Approximate values from a learned model for known or invented materials

- TbGa2 (space group P6/mmm): ML-r²SCAN, from the Fermi surface average plasma frequency 4.88 eV